Neural-network predictions for real and hypothetical materials.

Calculations on AlBa2O3 (P21/c, No. 14) with ML-r2SCAN meta-GGA yield an estimated smallest direct gap of 1.26 eV.
Calculations on SnInCo2Rb4 (Amm2, No. 38) with ML-r²SCAN shifted to the HSE06 gap yield a refractive index n_c at 589 nm of 3.29.
Calculations on Ta4Nb6Zn5Pd5 (P4/mmm) with ML-r2SCAN meta-GGA yield a Fermi-surface rms average of v_F of 4.10 ×10⁵ m/s.
With ML-r2SCAN meta-GGA, we obtain for Th2SrB18 (P4/mmm, No. 123) a reflectivity at the dip of 9.0 %.
Calculations on Zn2Rh5Al (I4/mmm, No. 139) with ML-r2SCAN meta-GGA yield a spectral reflectance R(λ) at 550 nm of 66.5 %.
Calculations on Ru2MnV3 (P4/mmm, No. 123) with ML-r2SCAN meta-GGA yield a reflectivity at the dip of 55.4 %.
Calculations on GdScPb6O12 (P1) with ML-r²SCAN shifted to the HSE06 gap + SOC yield a photon energy at which the direct absorption coefficient reaches 10 μm⁻¹ of 2.62 eV.
With ML-r2SCAN meta-GGA, we obtain for Rh2AcSeF9 (P21/c, No. 14) (calculated at 300 K) a frequency at which the normalised accumulated lattice thermal conductivity reaches 50% of 37.9 cm^-1.